## triclinic Mg2(PO4)(OH) (space group P-1, #2)
ML-HSE results
predicted band gap: 7.15 eV